Surrogate-model predictions

Ba3SiO5(001) [I4/mcm] with a TaSb2(20-1) [C2/m] overlayer by ML-predicted r²SCAN+rVV10 (remark: this method failed a lab check: work of separation) → work of separation 0.8 J/m²
TiSi(001) [Pnma] with a TmAu(110) [Pm-3m] overlayer by ML-predicted r²SCAN+rVV10 → work of separation 2.4 J/m²
P21/c Pd7Se2(10-1) on Fd-3m LuIr2(100) by ML-predicted r²SCAN+rVV10 → work of separation 3.7 J/m²
P-4m2 CdZnTe2(100) [zincblende (110)] on R-3m RbTbS2(10-14) by ML-predicted r²SCAN+rVV10 → work of separation 0.4 J/m²
Cmcm BaZnOS(001) on P-3m1 SnSe2(0001) by ML-predicted r²SCAN+rVV10 → work of separation 0.4 J/m²
I4/m Zr5Te4(100) on P4/mmm CoPt(001) by ML-predicted r²SCAN+rVV10 → work of separation 2.4 J/m²
MgI2(0001) [P-3m1] with a TmTl(111) [Pm-3m] overlayer by ML-predicted r²SCAN+rVV10 (remark: this method failed a lab check: work of separation) → work of separation 0.5 J/m²
VP(10-10) [P6_3/mmc] with an IrO2(110) [P4_2/mnm] overlayer by ML-predicted r²SCAN+rVV10 → work of separation 3.1 J/m²
TiSi2(010) [Fddd] with a Tb(0001) [P6_3/mmc] overlayer by ML-predicted r²SCAN+rVV10 → work of separation 3.2 J/m²
CsCl(100) [Pm-3m] with a Sr2In2O5(100) [Ima2] overlayer by ML-predicted r²SCAN+rVV10 → work of separation 1 J/m²
Pd(001)/MoSi2(101) by ML-predicted r²SCAN+rVV10 (remark: this method has passed no lab check, and failed one on pairs that react) → work of separation 4.4 J/m²
ThNi2(0001) [P6/mmm] with an YPd3(100) [Pm-3m] overlayer by ML-predicted r²SCAN+rVV10 → work of separation 3.5 J/m²
W(100) [Im-3m] with a Pt2Si(101) [I4/mmm] overlayer by ML-predicted r²SCAN+rVV10 → work of separation 4.1 J/m²
Ir(001)/rock salt-type TaN(001) by ML-predicted r²SCAN+rVV10 (remark: this method has passed no lab check, and failed one on pairs that react) → work of separation 4.9 J/m²
HgCdO2(100) [C2/m] with a TiSi(110) [Pnma] overlayer by ML-predicted r²SCAN+rVV10 (remark: this method failed a lab check: work of separation) → work of separation 2.5 J/m²
Pm-3m TaIr3(111) on P4/nmm BiOCl(001) by ML-predicted r²SCAN+rVV10 (remark: this method failed a lab check: work of separation) → work of separation 0.5 J/m²
Ca(001)/YPO4(100) by ML-predicted r²SCAN+rVV10 (remark: this method failed a lab check: a work of adhesion's change between two substrates) → work of separation 1 J/m²
LuNbO4(010) [C2/c] with a TiAl3(101) [I4/mmm] overlayer by ML-predicted r²SCAN+rVV10 (remark: this method failed a lab check: work of separation) → work of separation 1.4 J/m²
P-62m Pt2Ge(10-11) on C2/m Nb2Se(001) by ML-predicted r²SCAN+rVV10 → work of separation 1.8 J/m²
HfGeTe4(010) [Cmc2_1] with an YF3(010) [Pnma] overlayer by ML-predicted r²SCAN+rVV10 → work of separation 0.2 J/m²
P63/mmc Pt2Si3(10-10) on P4/nmm NdOCl(001) by ML-predicted r²SCAN+rVV10 (remark: this method failed a lab check: work of separation) → work of separation 0.4 J/m²
SrTiO3(100) [Pm-3m] with a ZnAl2Se4(001) [I-4] overlayer by ML-predicted r²SCAN+rVV10 → work of separation 1.5 J/m²
P-6m2 MoP(10-10) on R-3m Bi(0001) by ML-predicted r²SCAN+rVV10 → work of separation 0.8 J/m²
MnTe(0001) [P6_3/mmc] with a HfO2(101) [P4_2/nmc] overlayer by ML-predicted r²SCAN+rVV10 → work of separation 0.4 J/m²